Task: estimate the ML-r2SCAN+rVV10 result for PuPaRb2S6 [Fm-3m].
Answer: energy separation to the next conduction band of the same spin 0.02 eV

Q: What does ML-r2SCAN meta-GGA give for InZn3Pt4Y2 [P-4m2]?
A: The imaginary part of the interband dielectric function at 1.5 eV is 20.2.

Q: What does ML-r2SCAN meta-GGA give for TcBe16Sn8Ge7P32 [P-4]?
A: The cohesive energy per atom is 3.84 eV atom⁻¹.

Task: estimate the ML-r2SCAN meta-GGA result for PtY3 [Cmcm].
Answer: average volume per atom 27.9 Å³ per atom